Neural-network predictions for known or invented materials (not first-principles results).

[ML-DFT-r2SCAN] ruthenium rhodium boride (RuRhB2) (Pmn21, #31): modulus of rigidity = 115 GPa
[ML-DFT (LDA)] Ti-Mo compound Ti5Mo2 (R-3m, #166): modulus of rigidity = 36 GPa
[ML-DFT-PBEsol] Al2 Co5 Si2 Sn1 (Pbam, #55): modulus of rigidity = 94 GPa
[ML-DFT-r2SCAN] gallium vanadium oxide (GaVO4) (P1, #1): modulus of rigidity = 25 GPa